Surrogate-model predictions for materials that may not exist (not calculations):

Hf3MoAl8(11-20) surface (space group R3m)
functional: ML-RPBE
N adsorption energy (RPBE): -1.6 eV

MgPd8Au2(11-1) surface (space group C2/m)
functional: ML-RPBE
S adsorption energy (RPBE): -1.4 eV

BaMoFeP2(001) surface (space group I-4m2)
functional: an ML model of the study of adsorption in HSE06+D4 (starting from r²SCAN's structures)
E_ads(H) from HSE06+D4: -0.2 eV

Hf6GaC4(001) surface (space group Cmcm)
functional: ML-r²SCAN
fluorine adsorption energy calculated with the r²SCAN functional: -3.3 eV